Estimated by a model fitted to DFT

SiGe, ordered as zinc blende (the real alloy is random), +1 state of the La interstitial by ML-r2SCAN => diffusion barrier 1.76 eV
MgO (Fm-3m), C migration by the interstitial mechanism, rock-salt, charge -2 by ML-estimated r2SCAN => migration barrier 2.24 eV
AlN, Cl_N with a neighbouring V_N carrying total charge +3, wurtzite by ML-estimated HSE06 => long-range migration barrier 4.61 eV
SiC (F-43m), migration of interstitial In, 3C, charge +1 by estimated HSE06 => diffusion barrier 2.38 eV
TiO2 (I41/amd), migration of interstitial As, anatase, charge +3 by ML-estimated HSE06 => migration barrier 1.55 eV
Sc2O3, S(i)^+2, bixbyite by ML-r2SCAN => migration barrier 1.57 eV
BAs, Ti_B bound to a nearest-neighbour B vacancy with charge 0, zinc-blende by estimated HSE06 => energy barrier for diffusion (excluding formation) 4.11 eV
CdTe (F-43m), beryllium hopping via vacancies, zinc-blende, on Cd's site, paired with a vacancy of Cd, charge -2 by ML-HSE06 => kinetic barrier to long-range diffusion 1.61 eV